All results below come from a machine-learned surrogate that estimates what the named method would give; none is a calculation or measurement. Some random noise has been added.

The short answer is that the ML-estimated HSE06 neutral binding energy (referenced to the two isolated neutral defects, positive if pairing is favoured) for the 1NN complex of one Be atom in place of a host W atom with the N_Se substitutional defect in monolayer WSe2 is 1.2 eV.
In ML-estimated HSE06, the pairing energy (isolated neutral defects minus neutral pair, positive if bound) associated with the Fe_i defect directly beside interstitial N in 3C-SiC is 2.5 eV.
Density functional theory with ML-estimated HSE06 puts the pair binding strength (energy by which the neutral pair lies below its separate neutral constituents) for a complex of a single W interstitial and Mn at an interstitial site at nearest-neighbour separation in bixbyite In2O3 at 1.8 eV.
Q: What is the ML-estimated HSE06 binding energy (neutral pair relative to its separate neutral parts, positive if bound) for the nearest-neighbour pair of the F interstitial and one Ni atom in an interstitial position in rhombohedral LaAlO3? A: about 4.1 eV.
For substitutional O on the As site and the Hf interstitial in adjacent positions in the In0.5Ga0.5As, with In and Ga in alternate (001) planes (the real alloy is mostly random) lattice, the binding energy (energy released when two neutral defects form a neutral pair) at the ML-estimated HSE06 level of theory is about 2.0 eV.
If you need the pair binding strength (energy by which the neutral pair lies below its separate neutral constituents) for Ag at an interstitial site and a single Zn interstitial in adjacent positions in the α-quartz SiO2 lattice, ML-estimated HSE06 gives 0.0 eV.
The ML-estimated HSE06 data give the defect-pair binding energy for Cl at a site normally held by N in the first coordination shell of Au substituting for Al in wurtzite AlN (remark: all defects neutral) as about 4.9 eV.
Here the pair binding energy (neutral charge states, negative if unbound) for a defect pair in monolayer MoS2 with Hf at a site normally held by Mo next to a vacancy on the S sublattice is given by ML-estimated HSE06 as about 1.25 eV.
[ML-estimated HSE06] The pair binding energy (energy of the isolated neutral defects minus that of the neutral pair) for Ag on the Ga sublattice in the first coordination shell of P substituting for O in crystalline InGaZnO4, with Ga and Zn ordered in rows is 1.2 eV.
For an interstitial Zn atom immediately neighbouring the As-on-Cd substitution in zinc-blende CdTe, the pair dissociation energy (energy needed to split the neutral pair into isolated neutral defects) expected from ML-estimated HSE06 is 1.3 eV.
Going by ML-estimated HSE06, the defect binding energy (pair and separate parts all uncharged, positive means bound) for the first-neighbour pair formed by a single B atom replacing Cu and interstitial S in cuprite Cu2O should be about 3.6 eV.
Evaluating the defect-pair binding energy (all species neutral, positive for attraction) for a complex of an interstitial Ag atom and Re substituting for Sc at nearest-neighbour separation in Sc2O3 (Ia-3) with ML-estimated HSE06 gives 0.6 eV.
This section concerns S on the O sublattice as a nearest neighbour of an extra Li atom between lattice sites in MgO, whose association energy (energy released on pairing, with all species neutral) in ML-estimated HSE06 is 0.58 eV.
With ML-estimated HSE06, the pair dissociation energy (energy needed to split the neutral pair into isolated neutral defects) for the nearest-neighbour configuration of the Mo_Ga substitutional defect and the Hf interstitial in zinc-blende GaAs is 2.0 eV.
Using ML-estimated HSE06, we find that the neutral-pair binding energy for a complex of Be substituting for Ge and P occupying one Ge site at nearest-neighbour separation in GeO2 (P42/mnm) is 3.8 eV.
With ML-estimated HSE06, the pairwise binding energy for the Ti-on-In substitution directly beside a vacancy on the P sublattice in InP (F-43m) (remark: all defects neutral) is about 0.4 eV.
What does ML-estimated HSE06 give for the defect-pair binding energy of the first-neighbour pair formed by interstitial Hf and the Al interstitial in CeO2 (Fm-3m) (remark: all defects neutral)? 0.2 eV.
In ML-estimated HSE06, the pairing energy (isolated neutral defects minus neutral pair, positive if bound) associated with a vacant Cu site in cuprite Cu2O after capturing one Au atom in an interstitial position is 2.5 eV.
